| Compound | Space group | Theory | Total infrared intensity [km/mol] |
|---|---|---|---|
| Ca<sub>3</sub>ZnCoTe<sub>3</sub>Se<sub>2</sub> | P2<sub>1</sub>, no. 4 | ML-r²SCAN+rVV10 and r²SCAN | 2195 |
| Co<sub>2</sub>Ti<sub>6</sub>O<sub>13</sub> | C2/m, no. 12 | ML-r²SCAN+U and HSE06 | 32822 |
| PuVI<sub>4</sub> | P6<sub>3</sub>/m, no. 176 | ML-r²SCAN+rVV10 and r²SCAN | 412 |
| CaZnF<sub>4</sub> | I4<sub>1</sub>/a, no. 88 | ML-DFT (r2SCAN) | 1405 |
| Lu(IO<sub>3</sub>)<sub>3</sub> | R-3, no. 148 | ML-r²SCAN+rVV10 and r²SCAN | 8678 |
| TiVO<sub>4</sub>(NO<sub>3</sub>) | Pmmn, no. 59 | ML-DFT (r2SCAN) | 15076 |
| Ba<sub>3</sub>UO<sub>6</sub> | R-3, no. 148 | ML-DFT (r2SCAN) | 7891 |
| MgNiSiO<sub>4</sub> | Imma, no. 74 | ML-r²SCAN+U and HSE06 | 4734 |
| CaY<sub>2</sub>ZrO<sub>6</sub> | P-1, no. 2 | ML-DFT (r2SCAN) | 9153 |
| AlIn2Sb3Te6S3 | Cm | ML-DFT (r2SCAN) | 6214 |
| SrSn(LaO<sub>3</sub>)<sub>2</sub> | R-3, no. 148 | ML-DFT (r2SCAN) | 7855 |
| BaV(PO<sub>4</sub>)<sub>2</sub> | C2/m, no. 12 | ML-r²SCAN+U and HSE06 | 14316 |
| NiTiF<sub>6</sub> | P-1, no. 2 | ML-r²SCAN+U and HSE06 | 3759 |
| BaMgMoS<sub>7</sub> | P-1, no. 2 | ML-DFT (r2SCAN) | 1814 |
| K2ZrGe2O7 | C2/c | ML-DFT (r2SCAN) | 8968 |
| Fr₂Cs₂SeSO₂F₂ | P2/c | ML-DFT (r2SCAN) | 2201 |